Rough figures, taken from calculations and perturbed at random

[approximate HSE06] monoclinic hafnium(IV) oxide (space group P2_1/c), Ca_Hf-La_Hf associate (remark: the host may rearrange around Ca_Hf–La_Hf(-1); the host may rearrange around Ca_Hf(0)): binding energy (positive if they attract) (Ca_Hf(0) + La_Hf(-1) → Ca_Hf–La_Hf(-1)) = 0.62 eV